Estimates, from a fitted model

For each compound: ML-estimated band gap [electron volts]; ML-estimated thermal conductivity [W/mK]
NiH2O1.92Se0.08 | 3.32 4.9
HfO5Pr2 | 4.55 2.8
In1.6Cu0.36Se2.64 | 1.13 2.3
La0.99Ce0.01I3 | 3.26 0.69
Tl2GeS3 | 2.09 0.56
Dy0.8Er3.2Te3S4 | 1.32 1.3
Cs2ErI6Na (P2_1/c, monoclinic) | 3.84 0.41
TeS1.84O0.16 | 1.75 1.1